# Neural-network predictions for known or invented materials (not calculations)

ML-r²SCAN+rVV10, from the Fermi surface run on Hf1 Ru2 (space group I4/m, tetragonal) finished: direction-averaged plasma frequency = 3.6 eV
ML-r2SCAN meta-GGA run on Al3 Hf2 V1 (space group P6₃/mmc, hexagonal) finished: plasma frequency ω_p = 2.0 eV
ML-r²SCAN+rVV10 run on Co4 S6 Sc2 Se4 Sr1 (space group P3m1, trigonal) finished: plasma frequency ω_p = 1.0 eV
ML-r²SCAN+rVV10 run on Rh2 Se1 Si2 (space group P2₁2₁2₁, orthorhombic) finished: plasma frequency ω_p = 1.5 eV